Wherever a method is named below, the value is a machine-learned estimate of what it would give, not a calculation or measurement. Some random noise has been added.

What does surrogate DFT (r2SCAN) give for the interfacial work of separation (both surfaces relaxed, impurity retained by the one that binds it more strongly) of Au(001) on rock salt-structured TiN(001) with a sheet density of 1.4e15 S atoms per cm² trapped beneath the film (remark: not checked against measurements)? 0.2 J m⁻².
For a system consisting of the interface between Mg(0001) and V-terminated A15-structured V3Si(001) containing 11.0 atoms/nm² of P (remark: this method has passed no lab check, and failed one on pairs that react), the surrogate r2SCAN+rVV10 relaxed work of separation is 1.78 J m⁻².
In the case of the Tl(0001)/delafossite-structured PtCoO2(11-20) stack with 1.0e15 atoms/cm² of Ti between the layers (remark: not checked against measurements), the relaxed work of separation (cost per unit area of detaching the film, with the impurity on the more favourable face) from surrogate DFT (r2SCAN) is 1.41 J m⁻².
The value we adopt for the surrogate r2SCAN+rVV10 relaxed adhesion energy (work per area to split the interface, minimized over which surface keeps the impurity) of X2 oxyorthosilicate-structured Y2SiO5(-111) covered first with Cr at 2.6 atoms per nm² and then with Au(111) (remark: this method failed a lab check: a work of adhesion's change between two substrates) is 1.5 J m⁻².
Question: For MnP-structured NiSi(011) covered first with F at a dose of 5.0e14 cm^-2 and then with Sb(0001) (remark: not checked against measurements), what is the interfacial work of separation in surrogate DFT (r2SCAN)? Answer: 0.2 J m⁻².
Method: surrogate DFT (r2SCAN); property: separation energy per unit area (after relaxation, impurity kept on the side that minimizes the energy); structure: TiN(001) deposited over O impurities at 6.2e14 cm⁻² on lithium niobate-structured LiTaO3(11-20) (remark: not checked against measurements); value: about 1.7 J m⁻².
Next is TiN(001) on molybdenum disilicide-structured WSi2(001) with a sheet density of 9.7e14 F atoms per cm² between them (remark: this method has passed no lab check, and failed one on pairs that react), where surrogate r2SCAN+rVV10 puts the relaxed work of separation (impurity left on the energetically preferred surface) at 0.7 J m⁻².
Modelling the Pt(111)-on-In2O3(11-20) (corundum type) interface carrying 12.0 atoms/nm² of Ti (remark: this method failed a lab check: a work of adhesion's change between two substrates) with surrogate r2SCAN+rVV10, one finds that the work of separation is 4.4 J m⁻².
The surrogate r2SCAN+rVV10 data give the work of adhesion (energy per area to part the interface into relaxed surfaces, leaving the impurity where the energy is lower) for the Au(111)/rock salt-structured TiN(001) interface with O at 12.3 atoms per nm² (remark: this method has passed no lab check, and failed one on pairs that react) as about 0.46 J m⁻².
The surrogate DFT (r2SCAN) number for the relaxed separation work of Ni(001) on TiO2-terminated cubic perovskite-structured BaTiO3(001) with B impurities at 1.3e15 cm⁻² between them (remark: not checked against measurements) is 2.4 J m⁻².
The surrogate r2SCAN+rVV10 number for the interfacial work of separation (both surfaces relaxed, impurity retained by the one that binds it more strongly) of the NiAl(110)/ζ-Fe2N-structured Mo2C(111) junction incorporating H at 1/4 monolayer coverage (remark: this method has passed no lab check, and failed one on pairs that react) is 2.4 J m⁻².
Next is Tl(0001) on Ga2O3(100) (β-gallia type) with H at 2.1 atoms per nm² between them (remark: this method failed a lab check: a work of adhesion's change between two substrates), where surrogate r2SCAN+rVV10 puts the separation energy per unit area (after relaxation, impurity kept on the side that minimizes the energy) at about 0.5 J m⁻².
Based on surrogate r2SCAN+rVV10, the relaxed interfacial work of separation for Sc(0001) deposited over Cl at 1.14 monolayer coverage on B-terminated aluminium diboride-structured ZrB2(0001) (remark: this method has passed no lab check, and failed one on pairs that react) is estimated at 0.27 J m⁻².
In this work, the relaxed work of separation (cost per unit area of detaching the film, with the impurity on the more favourable face) for Ag(111) on rutile-structured IrO2(100) with H at a dose of 2.8e14 cm^-2 between them (remark: this method has passed no lab check, and failed one on pairs that react) at the surrogate r2SCAN+rVV10 level is 1.79 J m⁻².
The surrogate DFT (r2SCAN) functional places the interfacial work of separation for an interface holding S at 14.0 atoms per nm² between Al3Sc(111) and rock salt-structured HfC(001) (remark: not checked against measurements) at 1.7 J m⁻².
Going by surrogate DFT (r2SCAN), the work of separation after relaxation for an interface holding an amount of B equivalent to 0.57 ML between Ru(0001) and rock salt-structured LiF(001) (remark: not checked against measurements) should be about 0.4 J m⁻².
The surrogate r2SCAN+rVV10 value of the interfacial work of separation for Re(0001) on rock salt-structured NbN(001) with an amount of Al equivalent to 1/2 ML trapped beneath the film (remark: this method has passed no lab check, and failed one on pairs that react) is 2.05 J m⁻².
In surrogate r2SCAN+rVV10, the relaxed work of adhesion associated with an overlayer of Rh(001) on orthorhombic perovskite-structured CaTiO3(100) with 0.42 ML of Cl at the buried interface (remark: this method failed a lab check: a work of adhesion's change between two substrates) is 0.4 J m⁻².
